# Approximate values from a learned model (not first-principles results)

According to ML-r²SCAN, melt-quenched amorphous Si–Ta–O–N (17.6 at.% Si, 16.9 at.% Ta, 42 at.% O and 23.6 at.% N) (remark: a learned potential made the glass) has a predicted E_g (with band tails) of 2.4 eV.
At the ML-r²SCAN level, melt-quenched amorphous Si–Al–O–N (32.4 at.% Si, 4 at.% Al, 48.9 at.% O and 14.6 at.% N) (remark: a learned potential made the glass) shows a predicted E_g (with band tails) of 4.0 eV.
At the ML-r²SCAN level, amorphous Si55Y29Ta16 oxynitride with 34% N (remark: a learned potential made the glass) shows a predicted E_g (with band tails) of 2.9 eV.
According to ML-HSE, melt-quenched amorphous Si20.5Al8.3Ti5.9O65.3 (remark: a learned potential made the glass) has a predicted E_g (with band tails) of 4.5 eV.
According to ML-HSE, melt-quenched amorphous GeSbTe (atomic ratio Ge:Sb:Te = 47:10:43) (remark: a learned potential made the glass) has a predicted gap without tail states of 1.2 eV.
According to ML-HSE, melt-quenched amorphous Ga–O–N (44.1 at.% Ga, 35.2 at.% O and 20.7 at.% N) (remark: a learned potential made the glass) has a predicted E_g (with band tails) of 3.1 eV.
At the ML-HSE level, melt-quenched amorphous Si–Y–Al–Ti–O–N (25.1 at.% Si, 4.6 at.% Y, 3.2 at.% Al, 2.5 at.% Ti, 60.1 at.% O and 4.5 at.% N) (remark: a learned potential made the glass) shows a predicted E_g (with band tails) of 4.2 eV.
At the ML-r²SCAN level, melt-quenched amorphous Si–La–O–N (32.2 at.% Si, 4 at.% La, 51.1 at.% O and 12.8 at.% N) (remark: a learned potential made the glass) shows a predicted E_g (with band tails) of 3.5 eV.
According to ML-r²SCAN+D3, melt-quenched amorphous GaGe (atomic ratio Ga:Ge = 56:44) (remark: a learned potential made the glass) has a predicted gap without tail states of 1.5 eV.
According to ML-r²SCAN, melt-quenched amorphous Si–La–O–N (20.9 at.% Si, 19.3 at.% La, 37.7 at.% O and 22.1 at.% N) (remark: a learned potential made the glass) has a predicted E_g (with band tails) of 3.1 eV.
According to ML-HSE, melt-quenched amorphous Ta15.6Si11.5Mg3.5Ti1.3O68.1 (remark: a learned potential made the glass) has a predicted E_g (with band tails) of 4.8 eV.
According to ML-HSE, melt-quenched amorphous La27.3Si10.6O62.1 (remark: a learned potential made the glass) has a predicted E_g (with band tails) of 5.3 eV.
According to ML-r²SCAN, melt-quenched amorphous Sr18.4Ta12.3La5.4Si2.3O61.7 (remark: a learned potential made the glass) has a predicted E_g (with band tails) of 4.0 eV.
According to ML-HSE, amorphous La56Se40Ti4 oxynitride with 32% N (remark: a learned potential made the glass) has a predicted E_g (with band tails) of 3.4 eV.
At the ML-HSE level, amorphous Sb15As16Se69 (remark: a learned potential made the glass) shows a predicted gap without tail states of 1.8 eV.
At the ML-r²SCAN level, amorphous La41Si40Mg13Sr6 oxide (remark: a learned potential made the glass) shows a predicted E_g (with band tails) of 4.4 eV.
According to ML-r²SCAN+D3, melt-quenched amorphous TeSe (atomic ratio Te:Se = 31:69) (remark: a learned potential made the glass) has a predicted gap without tail states of 1.1 eV.
According to ML-r²SCAN+D3, amorphous As16Te69S15 (remark: a learned potential made the glass) has a predicted gap without tail states of 1.0 eV.
According to ML-r²SCAN+D3, melt-quenched amorphous GeSiTeSe (atomic ratio Ge:Si:Te:Se = 22:3:67:8) (remark: a learned potential made the glass) has a predicted gap without tail states of 1.0 eV.
According to ML-r²SCAN, melt-quenched amorphous Si–Mg–O–N (27.7 at.% Si, 14.3 at.% Mg, 34.8 at.% O and 23.2 at.% N) (remark: a learned potential made the glass) has a predicted E_g (with band tails) of 3.3 eV.
At the ML-HSE level, amorphous Si75Mg20Ti5 oxynitride with 40% N (remark: a learned potential made the glass) shows a predicted E_g (with band tails) of 3.4 eV.
According to ML-HSE, melt-quenched amorphous Y17.6Si8.4Al6.5Sc5.7O61.7 (remark: a learned potential made the glass) has a predicted E_g (with band tails) of 5.4 eV.
According to ML-HSE, melt-quenched amorphous Si18.1Ta13.1O68.8 (remark: a learned potential made the glass) has a predicted E_g (with band tails) of 5.2 eV.
At the ML-r²SCAN+D3 level, melt-quenched amorphous GeAsS (atomic ratio Ge:As:S = 29:17:54) (remark: a learned potential made the glass) shows a predicted gap without tail states of 1.9 eV.